Estimated by a model fitted to DFT

| formula | theory | remark | work of interfacial separation [J m-2] |
|---|---|---|---|
| Pt2Si (101) [I4/mmm]/MoO2 (001) [P42/mnm] interface | ML-predicted r2SCAN+rVV10 | - | 1.58 |
| PdCoO2 (01-12) [R-3m]/HfS2 (0001) [P-3m1] interface | ML-predicted r2SCAN+rVV10 | this method failed a lab check: work of separation | 0.61 |
| ThSe (100) [Fm-3m]/NbB (001) [Cmcm] interface | ML-predicted r2SCAN+rVV10 | - | 3.04 |
| P42/mnm RuO2(110) on I4/mcm CsN3(100) | ML-predicted r2SCAN+rVV10 | this method failed a lab check: work of separation | 0.81 |
| TiSe2 (0001) [P-3m1]/TaB2 (0001) [P6/mmm] interface | ML-predicted r2SCAN+rVV10 | - | 2.05 |
| V3B4 (110) [Immm]/CrO2 (110) [P42/mnm] interface | ML-predicted r2SCAN+rVV10 | - | 3.26 |
| TiO2 (100) [P42/mnm]/KH (110) [Fm-3m] interface | ML-predicted r2SCAN+rVV10 | - | 0.48 |
| RuO2 (110) [P42/mnm]/YP (100) [Fm-3m] interface | ML-predicted r2SCAN+rVV10 | - | 1.79 |
| SrZn2As2 (10-11) [P-3m1]/BaSnO3 (100) [Pm-3m] interface | ML-predicted r2SCAN+rVV10 | - | 1.59 |
| Fm-3m VN(100) on C2 Ni5Ge3(100) | ML-predicted r2SCAN+rVV10 | - | 2.45 |
| P-3m1 Sc2C(01-11) on P4/nmm TaMoN(001) | ML-predicted r2SCAN+rVV10 | - | 2.59 |
| AgAlTe2 (110) [I-42d]/BaNiO3 (10-10) [P63/mmc] interface | ML-predicted r2SCAN+rVV10 | - | 0.33 |
| SmRh (110) [Pm-3m]/GeO2 (01-11) [P3121] interface | ML-predicted r2SCAN+rVV10 | this method failed a lab check: work of separation | 3.09 |
| ZrSi2 (021) [Cmcm]/Co2FeAl (110) [Fm-3m] interface | ML-predicted r2SCAN+rVV10 | - | 3.33 |
| Cu2GeS3 (010) [Cc]/CdTe (110) [F-43m] interface | ML-predicted r2SCAN+rVV10 | - | 0.36 |
| Fm-3m TaN(100) on P4132 Nb3Al2C(100) | ML-predicted r2SCAN+rVV10 | - | 3.92 |